# Estimates from a network trained on simulations (not calculations)

ML-DFT-r2SCAN gives Sr2FeHfS5 in Cmc21 a ratio of bulk to shear moduli (K/G) of 1.73.
ML-DFT-r2SCAN gives Bi1 Ni3 in No. 123 a 66 component of the elastic stiffness tensor in Voigt notation of 46.8 GPa.
ML-r2SCAN shifted to the HSE06 gap predicts that As2 Ga2 O12 U1 Zr1 in No. 156 has an Abbe value of 29.3.
ML-DFT-r2SCAN gives Al1 Au1 N2 Zr4 in No. 187 a ρλ product along the best axis of 16.1 ×10⁻¹⁶ Ω m².
ML-DFT-r2SCAN predicts that Ru2 Sc1 Sn1 in No. 225 has a reflectance at a wavelength of 633 nm of 47.4 %.
ML-DFT-r2SCAN predicts that Cr4 Cu12 Nb3 Sc9 Ti6 W2 in No. 129 has a real part of the dielectric function at 633 nm of -2.2.
ML-r2SCAN shifted to the HSE06 gap gives H3 O6 Sr2 Ta1 in No. 189 a η_max of an ideal 0.5 μm thick solar cell (direct transitions only) of 0.0 %.
ML-r2SCAN with spin–orbit coupling predicts that Ac1 Br1 Se1 in No. 62 has a spin-splitting strength α in the conduction band of 0.0000 eV Å.
ML-DFT-r2SCAN gives Ge12 Ti1 Zn3 in No. 38 a mean atomic volume of 21.2 A^3/atom.
ML-r2SCAN with HSE06 band edges gives O on S's site in SrAl2S4 in Fddd (in the growth that favours it most) (remark: further charges may be stable) an E_f(q = +2, EF = E_VBM) of 0.79 eV.
ML-DFT-r2SCAN predicts that Mn1 Nb1 Pt2 in No. 123 has a reflectance at a wavelength of 450 nm of 60.3 %.
ML-r2SCAN with spin–orbit coupling predicts that F5 In1 Li1 Rb1 in No. 15 has a spin-splitting coefficient αVB of 0.0000 eV Å.
ML-r2SCAN+rVV10 and HSE06 gives F2 Mo1 O4 in No. 29 a maximum polar-mode LO frequency ωLO of 1144 1/cm.
ML-DFT-r2SCAN predicts that Al1 Ir6 Nb1 in No. 123 has an imaginary part of the interband dielectric function at 1.5 eV of 28.3.
ML-r2SCAN with spin–orbit coupling gives Ba8 O20 Pt3 Ti3 in No. 49 a r²SCAN energy gap with spin-orbit interaction of 2.07 eV.
ML-r2SCAN with spin–orbit coupling gives BiSc2BO6 in C2/c a conduction band spin-splitting energy of 0.0 meV.